Estimated by a model fitted to DFT

ZnSe (F-43m), carbon migration by the interstitial mechanism, zinc-blende, charge +2 / estimated r2SCAN / migration barrier 0.84 eV
ZrO2 (P21/c), I migration by the vacancy mechanism, monoclinic, on O's site, paired with a vacancy of O, charge +3 / ML-predicted HSE06 / kinetic barrier to long-range diffusion 2.5 eV
zircon-type HfSiO4, nearest-neighbor pair of La at a Hf site and As in place of one Hf atom / ML-estimated HSE06 / binding energy (attraction positive) for As_Hf(-3) + La_Hf(-1) → As_Hf–La_Hf(-4) -0.67 eV
polar orthorhombic HfO2, Ag_Hf substitutional defect immediately neighbouring Zr at a site normally held by Hf / ML-HSE06 / binding energy (attraction positive) for Ag_Hf(-1) + Zr_Hf(0) → Ag_Hf–Zr_Hf(-1) 0.09 eV
wurtzite AlN, Te on N's site next to Zr on Al's site / ML-estimated HSE06 (remark: shallow levels aren't counted) / E(+2/+1) − E_VBM 3.63 eV
MgO (Fm-3m), single In atom replacing Mg directly beside the Re_Mg substitutional defect / estimated HSE06 (remark: shallow levels aren't counted) / ε(+4/+3) referenced to the valence band edge 1.69 eV
TaN, W_N–V_N pair, WC-type / surrogate r2SCAN / migration barrier 4.87 eV
bixbyite In2O3, interstitial Ga atom [+3] / ML-estimated HSE06 / kinetic barrier to long-range diffusion 1.02 eV
Ga2O3 (C2/m), interstitially diffusing As with charge -1, β-phase / surrogate HSE06 / migration enthalpy 0.53 eV
α-quartz SiO2, substitutional Zr on the Si site and a single Fe interstitial on neighbouring sites / ML-predicted HSE06 / neutral binding energy 0.5 eV
germanium, complex of an interstitial vanadium atom and an interstitial Ni atom / estimated HSE06 / binding energy (positive if they attract) (Ni_i(0) + vanadium_i(+1) → Ni_i–vanadium_i(+1)) 0.33 eV
hexagonal La2O3, Si_La-C_i pair / ML-predicted HSE06 (remark: shallow levels aren't counted) / transition level below conduction band (+1/-1) 1.83 eV